# Output of a DFT surrogate for known or invented materials (not calculations)

When AlZn(21-34) surface [R-3m] is calculated with ML-DFT (r2SCAN), the surface energy is 0.89 J/m2.

When Zn3Ca2(111) surface [Cmcm] is calculated with ML-DFT (r2SCAN), the surface energy is 0.73 J/m2.

We ran ML-r2SCAN+rVV10 on Cr11H10Cl2MnIN2S2(010) surface [P-1] and found that its surface energy is 0.28 J/m2.

When ordered SnTe0.5S0.5(11-20) surface [R3m] is calculated with ML-r2SCAN+rVV10, the surface energy is 0.35 J/m2.

We ran ML-DFT (r2SCAN) on AlGaV3(0001) surface [R-3m] and found that its surface energy is 2.04 J/m2.

When Zn2BaP2(20-21) surface [P-3m1] is calculated with ML-r2SCAN+rVV10, the surface energy is 0.66 J/m2.

When the (01-1) surface of Cs6Ta5ReOCl2F32 [P1] is calculated with ML-r2SCAN+rVV10, the surface energy is 0.16 J/m2.

We ran ML-DFT (r2SCAN) on the (10-1) surface of LaHo3Se6 [P21/m] and found that its surface energy is 0.64 J/m2.

When Ta2LaCaO3N3(10-1) surface [Pm] is calculated with ML-DFT (r2SCAN), the surface energy is 1.44 J/m2.

We ran ML-DFT (r2SCAN) on CaSrFr3F7(8-3-52) surface [R-3] and found that its surface energy is 0.35 J/m2.

We ran ML-r2SCAN+rVV10 on Cd3Se2Te(310) surface [Cmc21] and found that its surface energy is 0.40 J/m2.

We ran ML-DFT (r2SCAN) on the (101) surface of MgGa3 [Pmmn] and found that its surface energy is 0.58 J/m2.

We ran ML-DFT (r2SCAN) on the (001) surface of Hf7SiO16 [P-4m2] and found that its surface energy is 1.48 J/m2.

When SnZnAgS3(31-3) surface [C2/m] is calculated with ML-r2SCAN+rVV10, the surface energy is 0.42 J/m2.

When KRbSiSe3(001) surface [C2/m] is calculated with ML-r2SCAN+rVV10, the surface energy is 0.24 J/m2.

We ran ML-r2SCAN+U+rVV10 on the (0001) surface of Rb3KFe2O8 [P-3m1] and found that its surface energy is 0.37 J/m2.